Estimates, from a fitted model

Columns: ML-estimated thermal expansion coefficient α [ppm/°C]; ML-estimated modulus of rigidity [GPa]; ML-estimated thermal conductivity [W/(m K)]
YEr2BrO4 = 10 44.5 3.41
ErZn4B3O10 = 6.4 48.6 3.31
Ga₇TlSe₁₁ = 10 19.4 0.94
Na₀.₉₉Fe₀.₈₅Ni₀.₁₅S₂ = 18 13.8 3.00
CSe = 26 3.92 6.1
VI₅ (P1̄, triclinic) = 33 5.7 0.69
Hg0.6Cd0.4S = 4.0 16.6 1.30
NB₂ = 5.7 140 94
CaC3O7 = 17 19.2 2.46
Ti₀.₉Nb₀.₁ (Cmcm, orthorhombic) = 10 40.2 12.1
Pt₀.₈₅Ir₀.₁₅ = 9 75 41.6
Cs₅PS₄Se = 31 6.3 0.484
F = 44 3.52 2.33
AlYbSi = 13 48.2 15.3
In₄Cu₁₂S₁₃ = 13 23.0 1.46
KGa₀.₉B₀.₁CuF₆ = 17 22.7 1.90